Surrogate-model predictions

surrogate r2SCAN+rVV10 predicts that P42/mnm MoO2(100) on R-3c Cr2O3(01-12) (remark: this method failed a lab check: work of separation) has a separation work of 2.4 J/m^2.

surrogate r2SCAN+rVV10 predicts that an orthorhombic Na₂PtO₂(001)/cubic NaF(100) stack has a separation work of 0.5 J/m^2.

surrogate r2SCAN+rVV10 gives a cubic VIr₃(111)/tetragonal FeNi(100) stack a separation work of 4.5 J/m^2.

surrogate r2SCAN+rVV10 predicts that a tetragonal ScPO₄(110)/orthorhombic SiS₂(100) stack has a separation work of 0.2 J/m^2.

surrogate r2SCAN+rVV10 predicts that P63/mmc Hf(10-11) on P4/mmm FePt(100) has a separation work of 5.1 J/m^2.

surrogate r2SCAN+rVV10 gives a cubic Lu₂O₃(110)/cubic Sc₂O₃(110) stack a separation work of 2.9 J/m^2.

surrogate r2SCAN+rVV10 predicts that an orthorhombic Hf₃AlN(001)/tetragonal KAgO(101) stack (remark: this method failed a lab check: work of separation) has a separation work of 1.9 J/m^2.

surrogate r2SCAN+rVV10 predicts that Hf(0001) on TiSi2(111) (C54 structure) (remark: this method has passed no lab check, and failed one on pairs that react) has an ideal work of separation (W_sep) of 3.6 J/m^2.

surrogate r2SCAN+rVV10 predicts that a tetragonal MoSi₂(001)/tetragonal ZrSiO₄(110) stack (remark: this method failed a lab check: work of separation) has a separation work of 1.1 J/m^2.

surrogate r2SCAN+rVV10 gives a cubic VN(100)/tetragonal TiAl₃(112) stack a separation work of 1.9 J/m^2.

surrogate r2SCAN+rVV10 predicts that Cmcm ScSi(001) on Pm-3m KMgF3(100) (remark: this method failed a lab check: work of separation) has a separation work of 0.6 J/m^2.

surrogate r2SCAN+rVV10 gives Fd-3m LaRh2(110) on C2/c SrAl4O7(001) (remark: this method failed a lab check: work of separation) a separation work of 1.8 J/m^2.

surrogate r2SCAN+rVV10 gives a cubic NiAl(111)/cubic AcH₂(111) stack a separation work of 2.9 J/m^2.

surrogate r2SCAN+rVV10 gives a rhombohedral NiS(022̄1)/tetragonal TaRu(101) stack a separation work of 3.3 J/m^2.

surrogate r2SCAN+rVV10 predicts that a cubic YH₂(110)/orthorhombic GdGaO₃(110) stack (remark: this method failed a lab check: work of separation) has a separation work of 1.9 J/m^2.

surrogate r2SCAN+rVV10 gives a hexagonal Ti(101̄0)/cubic TaIr₃(110) stack a separation work of 6.3 J/m^2.

surrogate r2SCAN+rVV10 gives a tetragonal V₃S(100)/orthorhombic GeSe(100) stack (remark: this method failed a lab check: work of separation) a separation work of 1.9 J/m^2.

surrogate r2SCAN+rVV10 gives a cubic TiRu(100)/orthorhombic SrRuO₃(010) stack a separation work of 5.7 J/m^2.

surrogate r2SCAN+rVV10 gives Pd(001) on Re-ended ReB2(0001) (rhenium diboride structure) (remark: this method has passed no lab check, and failed one on pairs that react) an ideal work of separation (W_sep) of 4.6 J/m^2.

surrogate r2SCAN+rVV10 predicts that an orthorhombic Nb₂B₃(010)/cubic HfC(100) stack has a separation work of 5.3 J/m^2.

surrogate r2SCAN+rVV10 predicts that a cubic Cu(100)/trigonal ZrS₂(0001) stack (remark: this method failed a lab check: work of separation) has a separation work of 1.2 J/m^2.

surrogate r2SCAN+rVV10 predicts that a tetragonal TiAl(110)/cubic Fe₃O₄(100) stack has a separation work of 3.4 J/m^2.

surrogate r2SCAN+rVV10 predicts that a hexagonal Nb₂GaC(101̄0)/W(110) [Im3̄m] stack has a separation work of 2.9 J/m^2.

surrogate r2SCAN+rVV10 gives Pm-3m SrHg(100) on P21/c TaON(111) (remark: this method failed a lab check: work of separation) a separation work of 1.7 J/m^2.

surrogate r2SCAN+rVV10 predicts that a cubic CuI(110)/orthorhombic RbO(011) stack has a separation work of 0.3 J/m^2.

surrogate r2SCAN+rVV10 gives an orthorhombic Sr₃As₄(010)/hexagonal CaP(101̄0) stack a separation work of 1.2 J/m^2.

surrogate r2SCAN+rVV10 predicts that a cubic Ta(100)/hexagonal Nb₄AlC₃(0001) stack has a separation work of 4.2 J/m^2.

surrogate r2SCAN+rVV10 predicts that a cubic RhSi(110)/cubic InSb(110) stack (remark: this method failed a lab check: work of separation) has a separation work of 1.3 J/m^2.

surrogate r2SCAN+rVV10 predicts that a hexagonal Zr₅Al₃C(101̄0)/cubic PrMg(100) stack has a separation work of 2.2 J/m^2.

surrogate r2SCAN+rVV10 predicts that a hexagonal WB₂(0001)/cubic CdF₂(111) stack (remark: this method failed a lab check: work of separation) has a separation work of 1.5 J/m^2.

surrogate r2SCAN+rVV10 predicts that Ag(111)/BeO(112̄0) (remark: this method failed a lab check: a work of adhesion's change between two substrates) has an ideal work of separation (W_sep) of 0.5 J/m^2.

surrogate r2SCAN+rVV10 predicts that Pm-3n Mo3Ge(100) on Fm-3m AcH2(111) has a separation work of 2.2 J/m^2.